# Approximate values from a learned model (not simulated directly)

With ML-r²SCAN+rVV10, we obtain for hafnium scandium molybdenum arsenide (Hf3Sc10MoAs13) [Cm] a predicted band gap of 0.00 eV.
With ML-r²SCAN, we obtain for AuGaAl intermetallic [P42/mmc] a predicted band gap of 0.00 eV.
With ML-r²SCAN, we obtain for Y3FeAu intermetallic [C2/m] a predicted band gap of 0.00 eV.
With ML-r²SCAN, we obtain for MgMo4Co5 [P4/mmm] a predicted band gap of 0.00 eV.
Calculations on RbBa3O2 [P21/m] with ML-r²SCAN yield a predicted band gap of 0.00 eV.
With ML-r²SCAN, we obtain for Co3FePd2 intermetallic [P4mm] a predicted band gap of 0.00 eV.
Calculations on Ge2HgIn2S5 [C2] with ML-r²SCAN yield a predicted band gap of 1.28 eV.
With ML-r²SCAN, we obtain for Y2Pt3CuSn4 intermetallic [P-4m2] a predicted band gap of 0.00 eV.
With ML-r²SCAN, we obtain for CsClF4 [C2/c] a predicted band gap of 4.07 eV.
Calculations on strontium copper magnesium fluoride (Sr2Cu3MgF14) [P-1] with ML-r²SCAN yield a predicted band gap of 0.08 eV.
Calculations on ZnGa14Fe2Ir3 intermetallic [P4332] with ML-r²SCAN yield a predicted band gap of 0.00 eV.
With ML-r²SCAN+rVV10, we obtain for Tl8Nb3SBr13 [P21/c] a predicted band gap of 0.95 eV.
Calculations on CaSr3GeN4 [P-1] with ML-r²SCAN yield a predicted band gap of 1.63 eV.
Calculations on K3Bi7O9Se3 [P63] with ML-r²SCAN yield a predicted band gap of 2.06 eV.
With ML-r²SCAN, we obtain for yttrium aluminum nitride (YAl4N5) [Cmc21] a predicted band gap of 3.07 eV.
With ML-r²SCAN, we obtain for AuAsO3 [Pnna] a predicted band gap of 1.07 eV.